Neural-network predictions for known or invented materials.

[ML-DFT (r2SCAN)] face-centered tetragonal In, isolated Al impurity: solution energy relative to the elemental solute = 0.6 eV